Learned estimates of DFT results for materials that may not exist (not first-principles results)

At the ML-r²SCAN+rVV10 level, P42/n Nb3Si(110) on Fm-3m NaF(100) (remark: this method failed a lab check) shows a work of separation of 0.72 J/m².

According to an ML model of a learned potential, melt-quenched amorphous Se41Te59 has a density of 5.28 g/cm³.

According to ML-r²SCAN+rVV10 with HSE06 band edges, NiAl(110) deposited on NaF(110) has an electron barrier of 2.53 eV.

At the ML-DFT (r2SCAN) level, Sc6ThSe8 (Fm-3m, cubic) shows an estimated band gap of 0.00 eV.

At the ML-r²SCAN+rVV10 with HSE06 band edges level, the hexagonal Ti2AlC(0001)/trigonal AlAsO4(0001) interface (remark: this method failed a lab check) shows an electron barrier of 0.73 eV.

According to ML-r²SCAN and r²SCAN+rVV10, Ag2GeCl6 (P-31m) has an electronic permittivity of 3.92.

At the ML-DFT (r2SCAN) level, dilute-limit Pd incorporation in ruthenium metal (Im-3m, cubic) shows a heat of solution from its element of 0.62 eV.

According to ML-r²SCAN+U+rVV10, CrSi4O11 (P1) has a formation energy of -2.67 eV/atom.

At the ML-DFT (r2SCAN) level, Zr2MnAl3 (P63/mmc, hexagonal) shows a plasma frequency of 1.93 eV.

At the ML-DFT (r2SCAN) level, the (0001) facet of strontium molybdate(IV) (P-6, hexagonal) shows a work function of 2.84 eV.

According to ML-r²SCAN with HSE06 band edges, V2H on c-BN(110) (remark: this method failed a lab check) has an electron barrier of 3.23 eV.

At the ML-r²SCAN+rVV10 with HSE06 band edges level, rhombohedral Cs2O(0001) on top of hexagonal WSe2(0001) shows a valence offset (film less substrate) of 0.61 eV.

According to ML-r²SCAN+rVV10, Cd3MgSe4 (P-43m) has an electron effective mass of 0.143 m_e.

According to ML-DFT (r2SCAN), amorphous W58Co42 (remark: a learned potential made the glass) has a density of 15.91 g/cm³.

According to ML-DFT (r2SCAN), SrCaCu2Si2Ag2Se8 (P-1, triclinic) has a mean lattice thermal conductivity with one isotope of each element at 300 K by the Boltzmann equation in r2SCAN of 0.46 W/(m K).

According to ML-r²SCAN+U, Mg14NiRhO16 (Pmmm, orthorhombic) has a shear modulus of 124 GPa.